Calculated results with some random noise added

| compound | space group | case | functional | remark | result |
|---|---|---|---|---|---|
| cubic ZnS | - | H–H defect pair (H_i–H_i) | approximate DFT-HSE06 | - | complex binding energy (positive = bound) for E_F = E_v + E_g/2 1.42 eV |
| monoclinic HfO2 | P21/c | Sr on Hf's site next to Sr on Hf's site | approximate DFT-HSE06 | the host may rearrange around Sr_Hf–Sr_Hf(+1); a lower state of Sr_Hf–Sr_Hf(+1) may be missing; the host may rearrange around Sr_Hf(+2) | complex binding energy (positive = bound) for Fermi level at the host's own trapped hole's level 0.5 eV |
| 4H-SiC | P63mc | S on C's site next to Ti on Si's site | approximate DFT-HSE06 | - | (+/0) thermodynamic transition level above the valence band edge 3.16 eV |
| alpha-Al2O3 | R-3c | Ga on Al's site next to La on Al's site | approximate DFT-HSE06 | - | (+/0) thermodynamic transition level above the valence band edge 1.01 eV |
| beta-Ga2O3 | C2/m, no. 12 | Al–vacancy defect pair (Al_Ga–V_Ga) | approximate DFT-HSE06 | Al_Ga–v_Ga(+1) can rearrange into a lower defect; Al_Ga–v_Ga can rearrange into a lower defect | (+/0) thermodynamic transition level above the valence band edge 0.94 eV |
| quartz (SiO2) | P3221, no. 154 | As–vacancy defect pair (As_Si–V_O) | approximate DFT-HSE06 | the host may rearrange around As_Si–v_O(+2); As_Si–v_O(+2) may not be converged; the host may rearrange around As_Si–v_O(+1) | (2+/+) thermodynamic transition level above the valence band edge 0.46 eV |
| cubic GaAs | - | In–In defect pair (In_Ga–In_Ga) | approximate DFT-HSE06 | - | complex binding energy (positive = bound) for neutral defects -0.23 eV |
| cubic Sc2O3 | Ia-3, no. 206 | Mg–Si defect pair (Mg_Sc–Si_Sc) | approximate DFT-HSE06 | - | (+/0) thermodynamic transition level above the valence band edge 1.18 eV |
| monoclinic ZrO2 | P21/c, no. 14 | Ti–F defect pair (Ti_Zr–F_i) | approximate DFT-HSE06 | the host may rearrange around Ti_Zr–F_i(0); Ti_Zr–F_i can rearrange into a lower defect | (0/−) thermodynamic transition level above the valence band edge 1.04 eV |
| InGaZnO4 | P2/m, no. 10 | Al–O defect pair (Al_Ga–O_i), atomically ordered alloy | approximate DFT-HSE06 | - | (2+/+) thermodynamic transition level above the valence band edge -0.05 eV |
| wurtzite AlN | P63mc | Hf on Al's site next to Sc on Al's site | approximate DFT-HSE06 | - | complex binding energy (positive = bound) for neutral defects 0.73 eV |
| β-Si3N4 | P63/m, no. 176 | P–P defect pair (P_Si–P_Si) | approximate DFT-HSE06 | P_Si–P_Si(-6) may not be converged; some electrons of P_Si–P_Si(-6) may be the host's own; some electrons of P_Si(-3) may be the host's own | complex binding energy (positive = bound) for (P_Si–P_Si)′′′′′′ formed from P_Si′′′ + P_Si′′′ -1.7 eV |